1. trigonal LiCa₃Mg₅P₅Te [#156]: ML-HSEsol estimated VBM–CBM gap 1.90 eV